formula; symmetry; system; method; result
Pt2Te3 contact on AlGaN2(000-1); -; -; ML-r2SCAN meta-GGA; interface energy 2.06 J/m²
dysprosium ruthenium silicide DyRuSi2; Cmcm, No. 63; -; ML-r2SCAN meta-GGA; plasma frequency 4.59 eV
strontium calcium nitride Sr2CaN2; I4/mmm, No. 139; (101) facet, from the bulk band edges; ML-r2SCAN meta-GGA; ionization energy 1.87 eV
LiGaTe2 (lithium gallium telluride); Pna21, No. 33; -; ML-r2SCAN meta-GGA; static dielectric constant 8.9